At the ML-r2SCAN level, tetragonal NiCuCoCr (I-4m2) shows a normalized volume derivative of the magnetic moment, (V/M)(dM/dV) of 1.51. At the ML-r²SCAN+U level, monoclinic VGeAsO6 (C2/c) shows a normalized volume derivative of the magnetic moment, (V/M)(dM/dV) of 0.29. According to ML-r2SCAN, monoclinic Rh2Co5Ga2V2 (Pm) has a normalized volume derivative of the magnetic moment, (V/M)(dM/dV) of 1.67. According to ML-r²SCAN+U, monoclinic Ni3Sr2F10 (C2/m) has a normalized volume derivative of the magnetic moment, (V/M)(dM/dV) of 0.02. At the ML-r²SCAN+U level, Rb4FeRuO8 (Cmmm) shows a normalized volume derivative of the magnetic moment, (V/M)(dM/dV) of 0.02. At the ML-r2SCAN level, Nb6Re2Mo (P2/m) shows a normalized volume derivative of the magnetic moment, (V/M)(dM/dV) of 7.79. At the ML-r2SCAN level, monoclinic Mg2CuO3 (C2/m) shows a normalized volume derivative of the magnetic moment, (V/M)(dM/dV) of 0.07. According to ML-r2SCAN, cubic Be17Mn12 (I-43m) has a normalized volume derivative of the magnetic moment, (V/M)(dM/dV) of 1.32. At the ML-r2SCAN level, hexagonal Mg2Ir3Y (P6/mmm) shows a normalized volume derivative of the magnetic moment, (V/M)(dM/dV) of 3.85. At the ML-r²SCAN+U level, monoclinic MgCo2P2O8 (P2_1/c) shows a normalized volume derivative of the magnetic moment, (V/M)(dM/dV) of 0.03. At the ML-r2SCAN level, Mn4CoIrSi2 (P-4m2) shows a normalized volume derivative of the magnetic moment, (V/M)(dM/dV) of 1.22. At the ML-r2SCAN level, tetragonal GaCu3O6 (P-4m2) shows a normalized volume derivative of the magnetic moment, (V/M)(dM/dV) of 0.06. At the ML-r2SCAN level, cubic BiPt4Gd (F-43m) shows a normalized volume derivative of the magnetic moment, (V/M)(dM/dV) of 0.00. At the ML-r2SCAN level, tetragonal Al2Ir2CoGdPt2 (P-4m2) shows a normalized volume derivative of the magnetic moment, (V/M)(dM/dV) of 0.16. According to ML-r2SCAN, PdRu3 (P63/mmc) has a normalized volume derivative of the magnetic moment, (V/M)(dM/dV) of 7.66. According to ML-r2SCAN, tetragonal Ga2Ni4Ir2C (P4/mmm) has a normalized volume derivative of the magnetic moment, (V/M)(dM/dV) of 4.16.